Values estimated by a neural network for real and hypothetical materials.

| Compound | Theory | Remark | Electron barrier height [eV] |
|---|---|---|---|
| PtS2 monolayer on a CoSi2(111) electrode | ML-r2SCAN+rVV10 with HSE06 band edges | this method failed a lab check | 1.02 |
| GeSe monolayer on an Ag(110) electrode | ML-r2SCAN+rVV10 with HSE06 band edges | this method failed a lab check | 0.74 |
| WSSe monolayer (Se side down) on a Pd(111) electrode | ML-r2SCAN+rVV10 with HSE06 band edges | this method failed a lab check | 1.27 |
| PbI2 monolayer on a Mo(111) electrode | ML-r2SCAN+rVV10 with HSE06 band edges | this method failed a lab check | -0.32 |
| BiOBr monolayer on a V(110) electrode | ML-r2SCAN+rVV10 with HSE06 band edges | this method failed a lab check | -0.59 |
| SnSe2 monolayer on a TiSe2 electrode | ML-r2SCAN+rVV10 with HSE06 band edges | this method failed a lab check | 0.40 |
| GeSe monolayer on a TiSe2 electrode | ML-r2SCAN+rVV10 with HSE06 band edges | this method failed a lab check | 1.80 |
| BiOI monolayer on an Ir(111) electrode | ML-r2SCAN+rVV10 with HSE06 band edges | this method failed a lab check | -0.29 |